| compound | theory | interfacial energy [J/m²] |
|---|---|---|
| NbRh3/InAlAs2 (110) Schottky junction | ML-r2SCAN | 0.65 |
| V2Ga5/AlN (0001) Schottky junction | ML-r2SCAN | 1.95 |
| ScIr/CdS (10-10) Schottky junction | ML-r2SCAN | -0.22 |
| Y5Sn3/Si (110) Schottky junction, with Y segregation | ML-r2SCAN | -0.12 |